Please note that all values here are machine-learned estimates of the indicated method's results, not actual calculations or measurements. Some random noise has been added.

The ML-estimated r2SCAN meta-GGA functional places the energy of segregation (dopant at the optimal interface site minus dopant in the semiconductor) for one vanadium atom in an interstitial position at the interface that Si(001) forms with AuAl2 (fluorite type) (remark: an idealized interface) at -2.0 eV.
For the H_O-Coᵢ complex in bixbyite indium(III) oxide (Ia3̄), ML-estimated HSE06 hybrid DFT gives the pair binding energy for neutral defects (isolated defects minus complex) as 1.5 eV.
We consider an interface holding an amount of nitrogen equivalent to 0.75 ML between Ir(111) and Fe2P-structured Pd2Si(0001) (remark: not checked against measurements), for which the ML-estimated r2SCAN meta-GGA relaxed work of separation (impurity left on the energetically preferred surface) is about 1.10 J m⁻².
As for gold at an interstitial site attached to a cluster of four Te substituted next to a vacancy in Si (remark: all defects neutral), the incremental interstitial binding energy with ML-estimated HSE06 hybrid DFT comes out at 0.7 eV.
Going by ML-estimated r²SCAN+rVV10, the relaxed adhesion energy (work per area to split the interface, minimized over which surface keeps the impurity) for Mg(0001)/rhombohedral oxyfluoride-structured YOF(0001) with 3.5e14 atoms/cm² of sulfur between film and substrate (remark: this method failed a lab check: a work of adhesion's change between two substrates) should be 0.3 J m⁻².
Result for interstitial Zn next to interstitial Zn in Si, ML-estimated HSE06 hybrid DFT level, Eb (neutral defects, positive = bound): about 1.0 eV.
Method: ML-estimated HSE06 hybrid DFT; property: pair binding strength (energy by which the neutral pair lies below its separate neutral constituents); structure: MoTe2 monolayer containing the copper adatom and an adsorbed gold atom as nearest neighbours; value: 1.01 eV.
In this work, the interface segregation energy (lowest-energy interface site minus semiconductor bulk site) for carbon at an interstitial site in the interfacial region of Rh3Se8/Si(001) (remark: an idealized interface) at the ML-estimated r2SCAN meta-GGA level is -2.1 eV.
